Learned estimates of DFT results for possibly hypothetical materials:

Task: estimate the ML-r2SCAN result for tetragonal TlBa2Ta3O10 (P4/mmm).
Answer: hole mass 1.88 m_e

Task: estimate the ML-r²SCAN+rVV10 result for monoclinic BaAgGdS3 (P21/m).
Answer: hole mass 1.07 m_e

Q: What does ML-r2SCAN give for SrNdGaO4 (Cmcm)?
A: The hole mass is 1.79 m_e.

Task: estimate the ML-r2SCAN result for orthorhombic Zn2Sb2O7 (Imma).
Answer: hole mass 2.52 m_e

Q: What does ML-r2SCAN give for orthorhombic CsZn2AsH2 (Cmcm)?
A: The hole mass is 0.83 m_e.

Task: estimate the ML-r2SCAN result for SiOF (P4/nmm).
Answer: hole mass 1.35 m_e

Task: estimate the ML-r²SCAN+rVV10 result for orthorhombic CsTlBr4 (P212121).
Answer: hole mass 4.2 m_e

Q: What does ML-r²SCAN+U+rVV10 give for triclinic C10H26Cu3N4O20 (P-1)?
A: The hole mass is 18.9 m_e.